Estimated by a model fitted to DFT

monoclinic ZrO2 [P21/c], Al replacing a Zr atom next to a Zn_Zr substitution by ML-estimated HSE06 (remark: shallow levels aren't counted) => thermodynamic charge transition level (-1/-3) from the valence band 1.79 eV